Output of a DFT surrogate for possibly hypothetical materials

We ran ML-r2SCAN+rVV10 on Ga$_{6}$O(11-20) (#148) and found that its work function is 4.3 eV. We ran ML-r2SCAN on the (101) surface plane of Ir2TbSi2 (#139) and found that its work function is 3.8 eV. We ran ML-r2SCAN on the (3-1-21) surface of Ti6Ru6RhAl (R-3) and found that its work function is 3.9 eV. We ran ML-r2SCAN+rVV10 on BaSrPdZn(10-17) (#160) and found that its work function is 2.6 eV. When GdCoAl$_{5}$(100) (#123) is calculated with ML-r2SCAN+rVV10, the work function is 4.2 eV. When Zr$_{15}$V$_{5}$Cu$_{9}$Si$_{4}$Pt$_{3}$(10-10) (#193) is calculated with ML-r2SCAN, the work function is 3.9 eV. When ThRuSn$_{3}$(100) (#107) is calculated with ML-r2SCAN, the work function is 4.1 eV. When W$_{4}$B$_{3}$(010) (#7) is calculated with ML-r2SCAN, the work function is 4.6 eV. We ran ML-r2SCAN on the (110) surface of TcPd2Si (Fm-3m) and found that its work function is 4.8 eV. When La$_{2}$AgIn(210) (#225) is calculated with ML-r2SCAN, the work function is 3.1 eV. When YHf$_{6}$Sc$_{2}$C$_{9}$(11-1) (#15) is calculated with ML-r2SCAN, the work function is 3.8 eV. When YNbOs$_{3}$Pt(201) (#8) is calculated with ML-r2SCAN, the work function is 3.9 eV. When TiC(01-18) (#166) is calculated with ML-r2SCAN+rVV10, the work function is 4.5 eV. When HfRhPtAu(110) (#119) is calculated with ML-r2SCAN, the work function is 4.5 eV. We ran ML-PBEsol on the (01-14) surface of Ca6LaN2 (P-3m1) and found that its work function is 2.8 eV. We ran ML-r2SCAN on Cu$_{5}$Au(131) (#65) and found that its work function is 4.9 eV.